Machine-learning estimates, not calculations

Crystal, Symmetry, System, Method, Result
beta-Ga2O3, C2/m, Ba on Ga's site next to P on Ga's site, surrogate HSE06, binding energy (positive if they attract) (between neutral defects) 3.22 eV
4H-silicon carbide, "P63mc, #186", Cl–Cl complex (Cl_i–Cl_C), estimated HSE06, binding energy (positive if they attract) (Cl_C(0) + Cl_i(+1) → Cl_C–Cl_i(+1)) 1.87 eV
wurtzite GaN, P63mc, Li on Ga's site next to interstitial O, ML-HSE06, binding energy (positive if they attract) (Li_Ga(+1) + O_i(+1) → Li_Ga–O_i(+2)) 2.13 eV
zinc oxide, -, Li–Ta complex (Li_i–Ta_Zn), surrogate HSE06, binding energy (positive if they attract) (Ta_Zn(+1) + Li_i(+1) → Ta_Zn–Li_i(+2)) -0.5 eV
cadmium telluride, -, K–Be complex (K_i–Be_i), ML-HSE06, binding energy (positive if they attract) (Be_i(+2) + K_i(+1) → Be_i–K_i(+3)) -0.53 eV
IGZO, "P2/m, #10", "Zn–Be complex (Zn_Ga–Be_In), ordered alloy", ML-HSE06, binding energy (positive if they attract) (Be_In(0) + Zn_Ga(-1) → Be_In–Zn_Ga(-1)) 0.24 eV
bixbyite indium oxide, -, Cr–Cl complex (Cr_i–Cl_i), estimated HSE06, binding energy (positive if they attract) (Fermi level at mid-gap) -0.45 eV
ordered Hf0.5Zr0.5O2, "Pc, #7", "Cr–Te complex (Cr_i–Te_O), ordered alloy", estimated HSE06, binding energy (positive if they attract) (Te_O(0) + Cr_i(+1) → Te_O–Cr_i(+1)) 0.58 eV
magnesium oxide, -, Na–Te complex (Na_i–Te_O), ML-predicted HSE06, binding energy (positive if they attract) (between neutral defects) 0.24 eV
monoclinic HfO2, P21/c, vacancy of Hf next to interstitial Cu, surrogate HSE06, binding energy (positive if they attract) (v_Hf(-4) + Cu_i(+2) → v_Hf–Cu_i(-2)) 4.4 eV
θ-alumina, -, vacancy–O complex (V_Al–O_Al), ML-estimated HSE06, binding energy (positive if they attract) (between neutral defects) 3.18 eV
monoclinic zirconia, "P21/c, #14", Cu–La complex (Cu_i–La_Zr), estimated HSE06, binding energy (positive if they attract) (La_Zr(0) + Cu_i(+2) → La_Zr–Cu_i(+2)) 0.57 eV
aluminum nitride, -, Fe–Ca complex (Fe_i–Ca_Al), ML-predicted HSE06, binding energy (positive if they attract) (Ca_Al(-1) + Fe_i(+2) → Ca_Al–Fe_i(+1)) 1.61 eV
gallium phosphide, -, Cr–F complex (Cr_i–F_P), ML-predicted HSE06, binding energy (positive if they attract) (F_P(+2) + Cr_i(+1) → F_P–Cr_i(+3)) -0.34 eV
zinc selenide, -, F–Al complex (F_i–Al_Zn), ML-HSE06, binding energy (positive if they attract) (Al_Zn(+1) + F_i(-1) → Al_Zn–F_i(0)) 0.68 eV
α-quartz silica, "P3221, #154", P–Br complex (P_O–Br_O), ML-HSE06, binding energy (positive if they attract) (Br_O(+1) + P_O(0) → Br_O–P_O(+1)) 0.78 eV
cubic scandium oxide, "Ia-3, #206", N–Ge complex (N_O–Ge_Sc), estimated HSE06, binding energy (positive if they attract) (Ge_Sc(+1) + N_O(+4) → Ge_Sc–N_O(+5)) -0.29 eV
cubic diamond (carbon), -, Be–Ba complex (Be_C–Ba_C), estimated HSE06, binding energy (positive if they attract) (Ba_C(+2) + Be_C(0) → Ba_C–Be_C(+2)) 6.88 eV
beta-Si3N4, P63/m, Mg on Si's site next to Sn on Si's site, estimated HSE06, binding energy (positive if they attract) (between neutral defects) 0.33 eV
CuAu-I ordered In0.5Ga0.5As, "P-4m2, #115", "H–Ti complex (H_i–Ti_Ga), ordered alloy", surrogate HSE06, binding energy (positive if they attract) (between neutral defects) 0.08 eV
2H-tungsten disulfide, "P63/mmc, #194", W–Li complex (W_i–Li_W), surrogate HSE06, binding energy (positive if they attract) (Li_W(-2) + W_i(+1) → Li_W–W_i(-1)) 3.68 eV
silicon, -, Cu–N complex (Cu_i–N_Si), surrogate HSE06, binding energy (positive if they attract) (N_Si(-1) + Cu_i(+1) → N_Si–Cu_i(0)) 1.51 eV
gallium arsenide, -, C–Ti complex (C_i–Ti_Ga), ML-HSE06, binding energy (positive if they attract) (Ti_Ga(0) + C_i(-1) → Ti_Ga–C_i(-1)) 0.76 eV
zinc-blende Si0.5Ge0.5, -, "vacancy–K complex (V_Si–K_Ge), ordered alloy", estimated HSE06, binding energy (positive if they attract) (K_Ge(+1) + v_Si(-1) → K_Ge–v_Si(0)) 3.14 eV